Within ML-r²SCAN+rVV10 with HSE06 band edges, P63/mmc C(0001) on Fm-3m K2Se(110) (remark: this method failed a lab check) is found to have an E<sub>F</sub> − E<sub>v</sub> at the interface of 0.65 eV. a hexagonal TaB<sub>2</sub>(0001) contact to hexagonal BN(0001) was studied in ML-r²SCAN+rVV10 with HSE06 band edges (remark: this method failed a lab check), where its E<sub>F</sub> − E<sub>v</sub> at the interface equals 2.76 eV.